A fitted model's guesses for known or invented materials (not simulated directly):

ZnScBiO4 [P2/m] was studied in ML-r2SCAN meta-GGA, where its static dielectric constant equals 26.9.
Within ML-r2SCAN meta-GGA, AlGaN2(10-10) with a Zr2Co overlayer is found to have an interface energy of -0.45 J/m².
Within ML-r²SCAN+rVV10, SrLaAgS3 [Cmcm] is found to have a shear modulus of 20.9 GPa.
the In0.8125Ga0.1875As0.625Sb0.375–Al0.25Ga0.75As0.125Sb0.875 heterointerface on a (001) GaAs substrate was studied in ML-HSE06 + SOC (remark: this method failed a lab check), where its electron barrier from the first layer into the second equals 0.59 eV.
Within ML-r2SCAN meta-GGA, ordered CsCuTe0.5S0.5 [Pmmn] is found to have an electronic permittivity by r2SCAN of 4.38.
Within ML-r²SCAN+rVV10, two-layer ThS3 (remark: this method failed a lab check) is found to have a work of separation of 0.279 J/m².
Within ML-r²SCAN+rVV10, CuPd(110) on Nb2C(01−11) (anti-CdI2 structure) (remark: this method failed a lab check) is found to have a work of separation of 3.67 J/m².
the AlP0.625As0.375–Al0.4375Ga0.5625As0.5625P0.4375 heterointerface on a (110) Al0.125Ga0.875P substrate was studied in ML-HSE06 + SOC (remark: this method failed a lab check), where its electron barrier from the first layer into the second equals 0.28 eV.
Within ML-r2SCAN meta-GGA, a (011)-oriented surface of MgYScO4 [Imma] is found to have an adsorption energy of O by r2SCAN of 1.59 eV.
A (001)-oriented surface of Ta2GaB3 [Immm] was studied in ML-r2SCAN meta-GGA, where its adsorption energy of C by r2SCAN equals 2.69 eV.
R-3 MgTiO3(10-14) on F-43m InSb(100), fit 4 was studied in ML-r²SCAN+rVV10 with HSE06 band edges, where its valence offset (film less substrate) equals -4.38 eV.
Within ML-r2SCAN meta-GGA, NaCa2BO2 [C2/m] is found to have an estimated band gap of 0.00 eV.
Within ML-r²SCAN+rVV10, R3m NiS(11-20) on R-3m Ba2PCl(10-14) (remark: this method failed a lab check) is found to have a work of separation of 1.20 J/m².
Within ML-r2SCAN meta-GGA, BAs(110) with a WGe2 overlayer is found to have an interface energy of 1.58 J/m².
Within ML-r²SCAN+rVV10, a (01-1)-oriented surface of ZnSi2AsP2 [P1] is found to have a surface energy of 1.00 J/m2.
Within ML-r2SCAN meta-GGA, a Pd3Pt gate on a-HfO2 (remark: a learned potential made the glass) is found to have a unrelaxed work of separation of 1.38 J/m².